Learned estimates of DFT results for possibly hypothetical materials (not simulated directly)

Q: What does ML-r2SCAN give for Zr3Ti3GaGe3Rh7 (P-62m)?
A: The plasma frequency is 2.65 eV.

Q: What does ML-HSE06 give for Rb2CsMnCl6 (P-1)?
A: The predicted VBM–CBM gap is 2.06 eV.